# ML estimates for materials that may not exist (not simulated directly)

When rhombohedral Co₂Ge₃S₃ (#148) (T/K = 300) is calculated with ML-r2SCAN+rVV10, the isotopically pure lattice thermal conductivity is 14.6 W/(m K).